Estimated by a model fitted to DFT

Q: What does ML-r²SCAN+rVV10 give for InGaO3(10-10) (P6_3/mmc) on top of MoSe2(0001) (P6_3/mmc)?
A: The interface separation energy is 0.4 J/m².

Task: estimate the ML-r²SCAN+rVV10 result for ScPt3(100) (Pm-3m) on top of MgF2(100) (P4_2/mnm) (remark: this method failed a lab check: work of separation).
Answer: interface separation energy 1 J/m²

Q: What does ML-r²SCAN+rVV10 give for TaSi2(10-10) (P6_422) on top of Pt2Si(100) (I4/mmm)?
A: The interface separation energy is 3.2 J/m².

Q: What does ML-r²SCAN+rVV10 give for P6/mmm CoSn(20-21) on Pm-3m Cu3Au(110)?
A: The interface separation energy is 2.4 J/m².

Q: What does ML-r²SCAN+rVV10 give for Ca3SnO(100) (Pm-3m) on top of KPrTe2(10-14) (R-3m)?
A: The interface separation energy is 0.9 J/m².

Q: What does ML-r²SCAN+rVV10 give for NbP(001) (I4_1md) on top of IrF3(10-14) (R-3c) (remark: this method failed a lab check: work of separation)?
A: The interface separation energy is 4.2 J/m².

Task: estimate the ML-r²SCAN+rVV10 result for Ni2In3(0001) (P-3m1) on top of TiTc(100) (Pm-3m).
Answer: interface separation energy 3.2 J/m²

Task: estimate the ML-r²SCAN+rVV10 result for SrMg(100) (Pm-3m) on top of SiS2(010) (Ibam) (remark: this method failed a lab check: work of separation).
Answer: interface separation energy 0.5 J/m²

Task: estimate the ML-r²SCAN+rVV10 result for Pm-3m HoHg(110) on Fd-3m YPt2(111).
Answer: interface separation energy 3 J/m²

Q: What does ML-r²SCAN+rVV10 give for C(0001) (P6_3/mmc) on top of LaPt2(111) (Fd-3m)?
A: The interface separation energy is 0.8 J/m².

Q: What does ML-r²SCAN+rVV10 give for NdZn(100) (Pm-3m) on top of MgSiAs2(001) (I-42d) (remark: this method failed a lab check: work of separation)?
A: The interface separation energy is 2.4 J/m².

Task: estimate the ML-r²SCAN+rVV10 result for Co(0001) on wurtzite-type GaN(11−20) (remark: this method failed its lab check).
Answer: work of interfacial separation per unit area 2.4 J/m²

Task: estimate the ML-r²SCAN+rVV10 result for Ca2SnO4(010) (Pbam) on top of VFeSb(110) (F-43m).
Answer: interface separation energy 2.4 J/m²

Q: What does ML-r²SCAN+rVV10 give for NiSi(001) (Pnma) on top of Co2MnGe(100) (Fm-3m)?
A: The interface separation energy is 4.2 J/m².

Task: estimate the ML-r²SCAN+rVV10 result for Mg2Ge(110) (Fm-3m) on top of CaCN2(01-12) (R-3m).
Answer: interface separation energy 0.6 J/m²

Q: What does ML-r²SCAN+rVV10 give for NbPd3(001) (I4/mmm) on top of Ni2Ge(001) (Pnma)?
A: The interface separation energy is 4.2 J/m².

Task: estimate the ML-r²SCAN+rVV10 result for RuO2(101) (P4_2/mnm) on top of SrPd2(100) (Fd-3m).
Answer: interface separation energy 1.9 J/m²

Q: What does ML-r²SCAN+rVV10 give for I4/mmm Dy2O2Te(103) on Fm-3m SrF2(110)?
A: The interface separation energy is 0.8 J/m².

Task: estimate the ML-r²SCAN+rVV10 result for Ca4P2O(001) (I4/mmm) on top of LiH(100) (Fm-3m).
Answer: interface separation energy 0.4 J/m²

Q: What does ML-r²SCAN+rVV10 give for Co(10-11) (P6_3/mmc) on top of GaN(110) (F-43m) (remark: this method failed a lab check: work of separation)?
A: The interface separation energy is 2.8 J/m².

Q: What does ML-r²SCAN+rVV10 give for P63/mmc K3P(0001) on P41212 SiO2(101)?
A: The interface separation energy is 2 J/m².

Task: estimate the ML-r²SCAN+rVV10 result for LaLuO3(100) (Pnma) on top of Bi2Al4O9(100) (Pbam).
Answer: interface separation energy 0.5 J/m²

Q: What does ML-r²SCAN+rVV10 give for Fe3Al(110) (Fm-3m) on top of Rb2TeCl6(110) (Fm-3m) (remark: this method failed a lab check: work of separation)?
A: The interface separation energy is 1.6 J/m².

Task: estimate the ML-r²SCAN+rVV10 result for MnGa(001) (P4/mmm) on top of YSi2(101) (I4_1/amd).
Answer: interface separation energy 3.2 J/m²

Q: What does ML-r²SCAN+rVV10 give for Ni3Sn4(001) (C2/m) on top of ZrSi2(021) (Cmcm)?
A: The interface separation energy is 2 J/m².

Q: What does ML-r²SCAN+rVV10 give for Cu(001) on anti-rutile-type Ti2N(101) (remark: this method has passed no lab check, and failed one on pairs that react)?
A: The work of interfacial separation per unit area is 2.8 J/m².

Q: What does ML-r²SCAN+rVV10 give for Al(110) (Fm-3m) on top of Cu3Al(100) (Pmmn)?
A: The interface separation energy is 2.3 J/m².

Q: What does ML-r²SCAN+rVV10 give for SnF3(100) (Fm-3m) on top of Cu2O(110) (Pn-3m)?
A: The interface separation energy is 0.5 J/m².

Task: estimate the ML-r²SCAN+rVV10 result for Pnnm InS(100) on Im-3 IrP3(100).
Answer: interface separation energy 0.5 J/m²

Task: estimate the ML-r²SCAN+rVV10 result for K2PtCl6(100) (Fm-3m) on top of OsSi(100) (P2_13).
Answer: interface separation energy 1.1 J/m²

Q: What does ML-r²SCAN+rVV10 give for BP(110) (F-43m) on top of Li3Sb(111) (Fm-3m)?
A: The interface separation energy is 0.8 J/m².

Task: estimate the ML-r²SCAN+rVV10 result for Pmmn Cu3Al(100) on Pm-3m TbHg(111).
Answer: interface separation energy 2.3 J/m²